Estimated by a model fitted to DFT

bixbyite In2O3 [Ia-3], single Cu interstitial and S at a site normally held by O on neighbouring sites by surrogate HSE06 → binding energy (positive if they attract) (between neutral defects) 0.41 eV